Estimates, from a fitted model

ML-estimated fundamental gap [eV]:
InIO (space group Pnma): 2.6
Rb₄SnBr₆: 3.5
Zn₀.₄₇Cd₀.₅₃Se: 2.1
MnSn₀.₀₆S₀.₉₄: 2.6
Ca₂Tb₆TiO₁₃: 3.8
Al₂Cd₀.₁Hg₀.₉Te₄: 1.8
SrLu₂Se₄: 2.3
In3YS6: 1.3
Sr₀.₉₈Ca₀.₀₂Tl₂O₄: 2.1
LaMg0.98Ni0.02B5O10: 6.6
GaAs₀.₈Sb₀.₂: 1.0
Sr₂MgS₃: 4.1
V0.4Nb0.6O2F: 2.6
Fe0.6Co0.4S: 0.68
Ca₂NiP₂O₈: 4.7
SrSnGeO₅: 4.3
Cs₄CuBi₂Cl₁₂: 2.1
ZnAs2Ge0.4Sn0.6: 0.8
Cs₂V₂P₁.₇₅As₀.₂₅O₁₁: 2.4
Rb₂TiHF₇ (space group P2₁/m): 5.6
TlIn₅S₈: 2.0
Si0.13Ge0.87: 0.8
NaTbTiO4: 3.9
Al₀.₈₇Ga₀.₁₃N (space group P6₃mc): 5.5